We used a machine-learned model to estimate what the named method would give for every value below; these are not calculations or measurements. Some random noise has been added.

If ML-estimated DFT-r2SCAN is used for Ag(001)/cubic perovskite-type SrMoO3(110) with 1.1e15 atoms/cm² of F between film and substrate (remark: not checked against measurements), the resulting relaxed separation work is 0.8 J m-2.
Note on the Au(001)/rutile-type IrO2(101) interface with 7.1 O atoms per square nanometre (remark: not checked against measurements): relaxed film-substrate work of separation with ML-estimated DFT-r2SCAN is 1.13 J m-2.
Based on ML-estimated DFT-r2SCAN, the separation energy per unit area (after relaxation, impurity kept on the side that minimizes the energy) for Ag(111)/delafossite-type PtCoO2(01-12) with 10.4 atoms/nm² of Cr between film and substrate (remark: not checked against measurements) is estimated at 2.0 J m-2.
Here the work of separation (relaxed, with the impurity staying on whichever surface gives the lower energy) for Sr(111) on anti-CdI2-type Ta2C(01-11) with 10.8 atoms of Cr per square nanometre where the two meet (remark: not checked against measurements) is given by ML-estimated DFT-r2SCAN as 1.95 J m-2.
In this work, the relaxed work of separation (impurity left on the energetically preferred surface) for rock salt-type CaO(001) coated with Fe(110), with 12.3 atoms/nm² of F at the boundary (remark: this method failed a lab check: a work of adhesion's change between two substrates) at the ML-estimated r2SCAN+rVV10 level is about 0.80 J m-2.
For the interface between Sn(100) and Co-terminated FeSi-type CoSi(111) containing 1/2 ML of B (remark: not checked against measurements), the ML-estimated DFT-r2SCAN work of separation after relaxation is 1.13 J m-2.
